Surrogate-model predictions

formula; case; method; result
m-hafnia; (Be(Hf) + Ba(Hf)) complex; ML-predicted HSE06; binding energy (positive if they attract) (Ba_Hf(0) + Be_Hf(0) → Ba_Hf–Be_Hf(0)) 2.59 eV
CuAu-I ordered In₀.₅Ga₀.₅As; (Cuᵢ + Mg(In)) complex, ordered alloy; ML-HSE06; binding energy (positive if they attract) (between neutral defects) 1.04 eV
4H-silicon carbide; (Ti(Si) + Ti(Si)) complex; ML-estimated HSE06; binding energy (positive if they attract) (Ti_Si(0) + Ti_Si(0) → Ti_Si–Ti_Si(0)) 0.11 eV
indium(III) phosphide; (Ti(In) + Nb(In)) complex; ML-estimated HSE06; binding energy (positive if they attract) (Fermi level at the conduction band's bottom) 0.12 eV